Estimated by a model fitted to DFT

compound  method  remark  work of separation [J/m²]
P42/mnm CrO2(100) on Pm-3m Cu3Au(110)  ML-predicted r²SCAN+rVV10  -  1.95
TiAl(110) on a ThN(100) substrate  ML-predicted r²SCAN+rVV10  -  1.91
C2/c Cu6Sn5(100) on Immm CsS(101)  ML-predicted r²SCAN+rVV10  this method failed a lab check: work of separation  0.83
Ir3Ge7(110) on a ScPtSb(110) substrate  ML-predicted r²SCAN+rVV10  this method failed a lab check: work of separation  2.14
CoSn(20-21) on a FePt(101) substrate  ML-predicted r²SCAN+rVV10  -  3.12
Au(001) on LaInO3(010) (orthorhombic perovskite structure)  ML-predicted r²SCAN+rVV10  this method failed a lab check: a work of adhesion's change between two substrates  1.64
Pnma SrZrO3(010) on P-3m1 SrMg2Bi2(0001)  ML-predicted r²SCAN+rVV10  -  1.21
Pm-3m YMg(100) on Pnma Sb2Se3(100)  ML-predicted r²SCAN+rVV10  this method failed a lab check: work of separation  3.61